{"formula": "GaS monolayer in contact with MoSi₂ (110)", "xc": "ML-r2SCAN+rVV10 with HSE06 band edges", "remark": "this method failed a lab check", "electron barrier [eV]": 0.54}
{"formula": "largely disordered NiZr on amorphous ZrO2", "xc": "ML-r2SCAN", "remark": "a learned potential made the glass", "unrelaxed work of separation [J/m²]": 4.23}
{"formula": "DyNbIrRh2", "sg": "I-4m2", "xc": "ML-PBEsol", "resistivity at 300 K [μΩ cm]": 21.2}
{"formula": "a-Tb₀.₆In₀.₄O₁.₇/GaN gate stack", "xc": "ML-r2SCAN with hybrid band edges", "remark": "a learned potential made the glass; this method failed a lab check; 4f levels left out", "electron barrier [eV]": -0.18}